A machine-learned model estimated all of the following values to approximate the stated functional; they are not calculations or measurements. Some random noise has been added.

Estimated HSE06 predicts the complex binding energy (isolated defects minus complex) for neutral pair from neutral constituents for Pd$_\text{Si}$–Zn$_\text{i}$ in zinc-blende Si$_{0.5}$Ge$_{0.5}$ (ordered alloy structure) to be 2.3 eV.
Turning to the TiAl(101)-on-TaN-terminated Ta2N(11-21) interface carrying 0.38 ML of O (remark: not checked against measurements), the estimated r²SCAN relaxed separation work (lower of the values for leaving the impurity on the film or on the substrate) amounts to 1.9 J m⁻².
For Br on Ge's site next to Cu on Ge's site in diamond-cubic Ge (Fd-3m), the E_b (positive if bound) for neutral defects at the estimated HSE06 level of theory is 2.2 eV.
For a Te dopant on an O site adjacent to a Sc dopant on a Si site (Te_O–Sc_Si) in quartz (SiO₂) (P3₂21), the binding energy (positive if they attract) (between neutral defects) expected from estimated HSE06 is 1.81 eV.
For the Ni2Ge (Co2Si type)/Ge(001) interface with the Sb_Ge substitutional defect (remark: an idealized interface), estimated r²SCAN gives the dopant segregation energy as about -0.85 eV.
At the estimated r²SCAN level, the interfacial work of separation for the interface between Pd(001) and NbN(001) containing Ti at a coverage of 2/3 ML (remark: not checked against measurements) is 2.8 J m⁻².
Evaluating the binding energy (positive if they attract) (between neutral defects) for Sc on Ge's site next to interstitial Nb in zinc-blende SiGe (F-43m, an ordered alloy) with estimated HSE06 gives 1.73 eV.
The estimated HSE06 number for the binding energy (cost of moving the two defects far apart, all species neutral) of a single Al atom replacing W adjacent to Si occupying one S site in 1L-WS2 is 0.81 eV.
Method: estimated r²SCAN; property: dopant segregation energy; structure: interstitial Ag at the interface of SiGe(001) with an overlayer of ScGe (remark: an idealized interface); value: -1.1 eV.
